Formula; Symmetry; Functional; Modulus of rigidity (G) [GPa]
Ga9Pt2Dy3; Imm2, No. 44; ML-r2SCAN; 53
Au3CaBa5; P2/m, No. 10; ML-r2SCAN; 7.4
Fe8Sc2Tb3Ca3Ge13; Pmmn, No. 59; ML-r2SCAN; 57
Ni5Cu; P-3m1, No. 164; ML-r2SCAN; 94